formula  symmetry  system  method  adsorption energy of H by r2SCAN [eV]
AgPtInS$_{2}$  Cmc2$_{1}$, No. 36  (130) slab  ML-DFT (r2SCAN)  -0.44